orthorhombic CaCuGa4 in Cmcm by ML-r2SCAN meta-GGA -> incompressibility 71 GPa
monoclinic BiSb7Te12 in C2/m, Ga-for-Bi substitution by ML-r2SCAN+rVV10 with HSE06 band edges (remark: further charges may be stable) -> (0/-) charge transition level above the VBM 0.16 eV